A fitted model's guesses for materials that may not exist:

| compound | space group | case | functional | defect formation energy without geometry optimisation [eV] |
|---|---|---|---|---|
| NbO₃ | P-1 | neutral vacancy on the Nb sublattice, Nb-rich regime | ML-r²SCAN+rVV10 | 18.8 |
| Ba₆Ru₂₅S₂₇ | P-4m2 | neutral vacancy on the S sublattice, S-rich regime | ML-DFT-r2SCAN | 3.50 |
| ordered In₀.₇₅Ga₀.₂₅P | Cm | neutral vacancy on the P sublattice, P-rich regime | ML-DFT-r2SCAN | 3.04 |
| Sn₄Y₅ | Cmmm | neutral vacancy on the Sn sublattice, Sn-rich regime | ML-DFT-r2SCAN | 2.47 |
| ordered Zn₀.₂₅Cd₀.₇₅Te₀.₆Se₀.₄ | C2/c | neutral vacancy on the Te sublattice, Te-rich regime | ML-r²SCAN+rVV10 | 3.52 |
| Ca2P2S6 | C2/m | neutral P vacancy, P-rich | ML-r²SCAN+rVV10 | 6.7 |
| Ba3CrC3 | P63/m | neutral C vacancy, C-rich | ML-DFT-r2SCAN | 2.49 |
| MgAg₉Al₂ | P4/mmm | neutral vacancy on the Mg sublattice, Mg-rich regime | ML-DFT-r2SCAN | 1.35 |
| Bi₂O₂(SO₄) | C2/c | neutral vacancy on the O sublattice, O-rich regime | ML-DFT-r2SCAN | 3.20 |
| NbSi₂ (niobium disilicide) | I4/mmm | neutral vacancy on the Nb sublattice, Nb-rich regime | ML-DFT-r2SCAN | 4.38 |
| RbTaOBr₂Cl₂ | C2 | neutral vacancy on the Rb sublattice, Rb-rich regime | ML-r²SCAN+rVV10 | 5.9 |
| NaBiTe₂ | R-3m | neutral vacancy on the Te sublattice, Te-rich regime | ML-r²SCAN+rVV10 | 2.48 |
| Mn₃V₃SeS | Pm-3n | neutral vacancy on the S sublattice, S-rich regime | ML-DFT-r2SCAN | 3.55 |
| Ge₃Au | Pm-3n | neutral vacancy on the Au sublattice, Au-rich regime | ML-DFT-r2SCAN | 1.37 |
| Gd₇O₅H₁₁ | C2 | neutral vacancy on the Gd sublattice, Gd-rich regime | ML-DFT-r2SCAN | 11.1 |
| Gd2MoO6 | P212121 | neutral O vacancy, O-rich | ML-DFT-r2SCAN | 5.7 |
| GaVO₄ (gallium vanadate) | I4₁/amd | neutral vacancy on the vanadium sublattice, V-rich regime | ML-DFT-r2SCAN | 17.1 |
| Bi₂Sn₂O₇ (bismuth stannate) | Fd-3m | neutral vacancy on the Bi sublattice, Bi-rich regime | ML-DFT-r2SCAN | 8.4 |
| Te₃AsP | P6₃mc | neutral vacancy on the Te sublattice, Te-rich regime | ML-r²SCAN+rVV10 | 1.50 |
| Ni₂In₉ | P2₁/c | neutral vacancy on the In sublattice, In-rich regime | ML-DFT-r2SCAN | 0.83 |
| ZnInGa2 | P21/m | neutral Ga vacancy, Ga-rich | ML-DFT-r2SCAN | 0.55 |
| AgCu₂PS₄ | I-42m | neutral vacancy on the Cu sublattice, Cu-rich regime | ML-r²SCAN+rVV10 | 0.64 |
| Fe2N | P-3m1 | neutral N vacancy, N-rich | ML-DFT-r2SCAN | 0.93 |
| Sb₅Re₂O₁₂ | C2/m | neutral vacancy on the Sb sublattice, Sb-rich regime | ML-DFT-r2SCAN | 3.46 |